Q: What does ML-r2SCAN give for a neutral O vacancy in PdIrNbO6 in P-31c (O-rich)?
A: The change in net magnetic moment is 0.03 Bohr magnetons.

Task: estimate the ML-r2SCAN result for a neutral F vacancy in Sr3Sc(CO3)F7 in Cmcm (F-rich).
Answer: change in net magnetic moment 1.01 Bohr magnetons

Task: estimate the ML-r2SCAN result for V_Au^× in Ni2AuZn in P4/mmm (Au-rich limit).
Answer: change in net magnetic moment 0.33 Bohr magnetons

Q: What does ML-r2SCAN give for a neutral Mn vacancy in Sc7MnCoSi4 in P42/mmc (Mn-rich)?
A: The change in net magnetic moment is -0.45 Bohr magnetons.

Task: estimate the ML-r2SCAN result for V_F^× in BaCuSeF in P4/nmm (F-rich limit).
Answer: change in net magnetic moment 0.99 Bohr magnetons

Q: What does ML-r2SCAN give for V_Si^× in Rh3Si in Pm-3n (Si-rich limit)?
A: The change in net magnetic moment is 0.00 Bohr magnetons.

Task: estimate the ML-r2SCAN result for V_Si^× in Rh7Si3 in P6_3mc (Si-rich limit).
Answer: change in net magnetic moment -0.01 Bohr magnetons

Task: estimate the ML-r2SCAN result for V_Au^× in Au2Ni9Zn in P4/mmm (Au-rich limit).
Answer: change in net magnetic moment 0.83 Bohr magnetons

Q: What does ML-r2SCAN give for V_Sc^× in ScAlGe2 in I4/mmm (Sc-rich limit)?
A: The change in net magnetic moment is -0.01 Bohr magnetons.

Task: estimate the ML-r2SCAN result for a neutral Y vacancy in Y(TeO4)H in C2/m (Y-rich).
Answer: change in net magnetic moment 1.07 Bohr magnetons

Q: What does ML-r2SCAN give for a neutral La vacancy in LaYSe3 in Ibca (La-rich)?
A: The change in net magnetic moment is 0.97 Bohr magnetons.

Q: What does ML-r2SCAN give for V_Ag^× in YAg5S4 in Immm (Ag-rich limit)?
A: The change in net magnetic moment is 0.02 Bohr magnetons.

Q: What does ML-r2SCAN give for V_Ba^× in Ba2CuZn2P3 in P6_3/mmc (Ba-rich limit)?
A: The change in net magnetic moment is 0.00 Bohr magnetons.

Task: estimate the ML-r2SCAN result for V_Ir^× in MgIr6Si5 in Cmmm (Ir-rich limit).
Answer: change in net magnetic moment -0.01 Bohr magnetons

Task: estimate the ML-r2SCAN+U result for V_O^× in MoReO6 in Fm-3m (O-rich limit).
Answer: change in net magnetic moment 1.14 Bohr magnetons

Q: What does ML-r2SCAN+rVV10 give for V_Te^× in Tl2CdSnTe4 in I-42m (Te-rich limit)?
A: The change in net magnetic moment is 0.00 Bohr magnetons.

Q: What does ML-r2SCAN give for V_S^× in Na6Lu2Al3B3S16 in P2_1/c (S-rich limit)?
A: The change in net magnetic moment is 0.00 Bohr magnetons.

Q: What does ML-r2SCAN give for V_As^× in Ti2PtAs2 in P6_3/mmc (As-rich limit)?
A: The change in net magnetic moment is 0.00 Bohr magnetons.

Task: estimate the ML-r2SCAN result for a neutral Se vacancy in LiInSe2 in I-42d (Se-rich).
Answer: change in net magnetic moment 0.00 Bohr magnetons

Task: estimate the ML-r2SCAN result for V_Y^× in YErO3 in P6_3cm (Y-rich limit) (remark: 4f moments left out).
Answer: change in net magnetic moment 1.01 Bohr magnetons

Q: What does ML-r2SCAN give for V_O^× in LiAsTeO6 in P4_2nm (O-rich limit)?
A: The change in net magnetic moment is -0.01 Bohr magnetons.

Task: estimate the ML-r2SCAN+U+rVV10 result for Vac_Mg^× in C3H9F6P3Mg2V2 in P222_1 (Mg-rich limit).
Answer: change in net magnetic moment 0.24 Bohr magnetons

Q: What does ML-r2SCAN give for a neutral B vacancy in AgBTeS in Cc (B-rich)?
A: The change in net magnetic moment is 0.92 Bohr magnetons.

Task: estimate the ML-r2SCAN result for V_Cu^× in NiCuSn2 in P-3m1 (Cu-rich limit).
Answer: change in net magnetic moment 0.00 Bohr magnetons